Estimated by a model fitted to DFT

{"compound": "Pd4S(100) on BaCu2O2(100)", "method": "ML-estimated r2SCAN+rVV10", "remark": "this method failed a lab check: work of separation", "work of separation [J/m²]": 1.79}
{"compound": "Ir(100) on SrY2O4(001)", "method": "ML-estimated r2SCAN+rVV10", "remark": "this method failed a lab check: work of separation", "work of separation [J/m²]": 1.94}
{"compound": "SrIn2P2(0001) on CuGaO2(01-12)", "method": "ML-estimated r2SCAN+rVV10", "work of separation [J/m²]": 1.03}
{"compound": "LaMg2(111) on ZrN(100)", "method": "ML-estimated r2SCAN+rVV10", "work of separation [J/m²]": 1.7}
{"compound": "CoGe(001) on Hf5Te4(110)", "method": "ML-estimated r2SCAN+rVV10", "work of separation [J/m²]": 2.32}
{"compound": "I4/mcm CuAl2(211) on Pbcn V2C(010)", "method": "ML-estimated r2SCAN+rVV10", "work of separation [J/m²]": 3.91}
{"compound": "Cmcm BaPd(010) on Pnnm CuSe2(101)", "method": "ML-estimated r2SCAN+rVV10", "work of separation [J/m²]": 2.54}
{"compound": "Ru(10-10) on IrSi(010)", "method": "ML-estimated r2SCAN+rVV10", "work of separation [J/m²]": 4.54}
{"compound": "ThOTe(001) on Sr3P4(100)", "method": "ML-estimated r2SCAN+rVV10", "work of separation [J/m²]": 0.53}
{"compound": "SnS(100) on InGaO3(0001)", "method": "ML-estimated r2SCAN+rVV10", "work of separation [J/m²]": 0.39}
{"compound": "Ti3AlC2(0001) on Ca(110)", "method": "ML-estimated r2SCAN+rVV10", "work of separation [J/m²]": 1.75}
{"compound": "Rh(001)/TiB(210) interface", "method": "ML-estimated r2SCAN+rVV10", "remark": "this method has passed no lab check, and failed one on pairs that react", "work of separation [J/m²]": 5.43}
{"compound": "Fe(111) on Ti2GaC(0001)", "method": "ML-estimated r2SCAN+rVV10", "work of separation [J/m²]": 4.33}
{"compound": "monoclinic MoO2(10-1) on AlNbO4(20-1)", "method": "ML-estimated r2SCAN+rVV10", "remark": "this method failed a lab check: work of separation", "work of separation [J/m²]": 0.84}
{"compound": "tetragonal MoO2(001) on NaN3(01-12)", "method": "ML-estimated r2SCAN+rVV10", "remark": "this method failed a lab check: work of separation", "work of separation [J/m²]": 0.83}
{"compound": "Ni3N(0001) on LaNi2(111)", "method": "ML-estimated r2SCAN+rVV10", "work of separation [J/m²]": 3.69}
{"compound": "Zr3Al3C5(0001) on Cs2TeBr6(111)", "method": "ML-estimated r2SCAN+rVV10", "remark": "this method failed a lab check: work of separation", "work of separation [J/m²]": 1.36}
{"compound": "In(101)/Ti-terminated CaTiO3(010) interface", "method": "ML-estimated r2SCAN+rVV10", "remark": "this method failed a lab check: a work of adhesion's change between two substrates", "work of separation [J/m²]": 0.61}
{"compound": "α-W(100) on AgInTe2(110)", "method": "ML-estimated r2SCAN+rVV10", "remark": "this method failed a lab check: work of separation", "work of separation [J/m²]": 2.59}
{"compound": "TaSe3(10-2) on A15 W(110)", "method": "ML-estimated r2SCAN+rVV10", "work of separation [J/m²]": 2.39}
{"compound": "Ca2Si(001) on CaMgC2O6(10-14)", "method": "ML-estimated r2SCAN+rVV10", "work of separation [J/m²]": 0.89}
{"compound": "Os(0001) on SnO2(110)", "method": "ML-estimated r2SCAN+rVV10", "remark": "this method failed a lab check: work of separation", "work of separation [J/m²]": 1.98}
{"compound": "NdTe(100) on VP(10-10)", "method": "ML-estimated r2SCAN+rVV10", "work of separation [J/m²]": 1.42}
{"compound": "RuAl(110) on CuInS2(101)", "method": "ML-estimated r2SCAN+rVV10", "remark": "this method failed a lab check: work of separation", "work of separation [J/m²]": 1.95}